Surrogate-model predictions

Calculations on Mg-site Be adjacent to O-site N in magnesium oxide (MgO) [Fm-3m] with ML-predicted HSE (remark: shallow levels aren't counted) yield an ε(0/-1) − E<sub>v</sub> of 2.35 eV. Calculations on Si-site As adjacent to Ge-site I in zinc blende SiGe [F-43m] (ordered alloy) with surrogate HSE (remark: shallow levels aren't counted) yield an ε(+2/+1) − E<sub>v</sub> of 0.7 eV. With ML-estimated HSE, we obtain for O-site C adjacent to O-site Se in β-gallium oxide an association energy (energy released on pairing) for neutral defects of 0.83 eV. Calculations on B on Al's site next to P on O's site in theta-Al2O3 [C2/m] with ML-HSE (remark: shallow levels aren't counted) yield an ε(+4/+3) − E<sub>v</sub> of 0.46 eV. With estimated HSE, we obtain for O-site Se adjacent to Hf-site W in monoclinic hafnium oxide [P2<sub>1</sub>/c] (remark: shallow levels aren't counted) an ε(+4/+2) − E<sub>v</sub> of 1.24 eV. Calculations on antisite O on the Si sublattice adjacent to Si-site W in zirconium silicate (ZrSiO<sub>4</sub>) [I4<sub>1</sub>/amd] with estimated HSE yield an association energy (energy released on pairing) for O<sub>Si</sub><sup>-2</sup> + W<sub>Si</sub><sup>0</sup> -> (O<sub>Si</sub>-W<sub>Si</sub>)<sup>-2</sup> of 1.11 eV. With surrogate HSE, we obtain for Sn-site Ga adjacent to Sn-site Sr in rutile tin dioxide [P4<sub>2</sub>/mnm] (remark: shallow levels aren't counted) an ε(-1/-2) − E<sub>v</sub> of 1.53 eV. Calculations on interstitial Cd diffusion in diamond-cubic silicon [Fd-3m] (doubly positive) with surrogate HSE yield a migration barrier of 0.61 eV. Calculations on Ga-site Na adjacent to a Ga monovacancy in wurtzite gallium nitride [P6<sub>3</sub>mc] with estimated HSE yield an association energy (energy released on pairing) for Na<sub>Ga</sub><sup>-1</sup> + V<sub>Ga</sub><sup>0</sup> -> (Na<sub>Ga</sub>-V<sub>Ga</sub>)<sup>-1</sup> of 1.72 eV. Calculations on B migration by the interstitial mechanism in SiO2 [P3221] (α-quartz, charge 0) with ML-predicted r²SCAN yield a migration barrier of 1.44 eV. Calculations on interstitial Lu diffusion in wurtzite beryllium oxide [P6<sub>3</sub>mc] (triply positive) with ML-r²SCAN yield a migration barrier of 2.21 eV. Calculations on K on Al's site next to a vacancy of N in wurtzite AlN [P63mc] with ML-HSE (remark: shallow levels aren't counted) yield an E<sub>c</sub> − ε(-1/-2) of 0.3 eV. Calculations on interstitial Bi diffusion in bulk 2H-tungsten disulfide [P6<sub>3</sub>/mmc] (singly positive) with ML-estimated r²SCAN yield a migration barrier of 1.24 eV. Calculations on interstitial Ta diffusion in bixbyite indium oxide [Ia-3] (doubly positive) with surrogate HSE yield a migration barrier of 1.86 eV. With estimated r²SCAN, we obtain for N migration by the vacancy mechanism in SiC [P63mc] (4H, on C's site, paired with a vacancy of C, charge +3) a migration barrier of 4.65 eV. Calculations on Ge-site Mg adjacent to Ni in an interstitial position in rutile germanium dioxide [P4<sub>2</sub>/mnm] with estimated HSE yield an association energy (energy released on pairing) for Fermi level at the valence band maximum of 0.89 eV. With ML-predicted HSE, we obtain for Ti-site La adjacent to Ti-site Nb in rutile titanium dioxide [P4<sub>2</sub>/mnm] an association energy (energy released on pairing) for Fermi level in the middle of the gap of 0.02 eV. With ML-predicted HSE, we obtain for Te on O's site next to interstitial Mn in monoclinic ZrO2 [P21/c] an association energy (energy released on pairing) for Te<sub>O</sub><sup>+4</sup> + Mn<sub>i</sub><sup>+4</sup> -> (Te<sub>O</sub>-Mn<sub>i</sub>)<sup>+8</sup> of -2.14 eV. Calculations on interstitial Hf diffusion in orthorhombic yttrium fluoride [Pnma] (net charge +4) with estimated HSE yield a migration barrier of 2.38 eV. Calculations on B on Zn's site next to interstitial Li in zinc-blende ZnS [F-43m] with surrogate HSE yield an association energy (energy released on pairing) for B<sub>Zn</sub><sup>-1</sup> + Li<sub>i</sub><sup>+1</sup> -> (B<sub>Zn</sub>-Li<sub>i</sub>)<sup>0</sup> of 1.27 eV. With ML-predicted HSE, we obtain for Na on Hf's site next to interstitial H in HfZrO4 [Pc] (an ordered alloy) (remark: shallow levels aren't counted) an ε(0/-2) − E<sub>v</sub> of 1.37 eV. With ML-estimated HSE, we obtain for Ti-site Ni adjacent to H in an interstitial position in tetragonal strontium titanate [I4/mcm] an association energy (energy released on pairing) for neutral defects of 2.7 eV. Calculations on Zn-site Ca adjacent to Se-site F in zinc blende ZnSe with ML-predicted HSE (remark: shallow levels aren't counted) yield an ε(+1/-1) − E<sub>v</sub> of 2.22 eV. Calculations on Sn-site Sr adjacent to Sn-site Zn in romarchite (tin monoxide) with ML-predicted HSE yield an association energy (energy released on pairing) for Sr<sub>Sn</sub><sup>0</sup> + Zn<sub>Sn</sub><sup>-2</sup> -> (Sr<sub>Sn</sub>-Zn<sub>Sn</sub>)<sup>-2</sup> of 0.11 eV.